- Li3Ni2Sr3 [R3m]: ML-DFT-r2SCAN D(E_F) 0.567 per eV per atom
- Pd7CaAs2 [I4/mmm, #139]: ML-DFT-r2SCAN D(E_F) 0.402 per eV per atom